ML estimates for materials that may not exist (not simulated directly):

Q: What does ML-DFT-HSE06 give for Rb2 Se6 Si2 Zn1 [P4/ncc]?
A: The predicted band gap is 3.19 eV.

Task: estimate the ML-DFT-HSE06 result for As6 Ca15 Ge4 Sb12 Sn2 [Cmm2].
Answer: predicted band gap 0.45 eV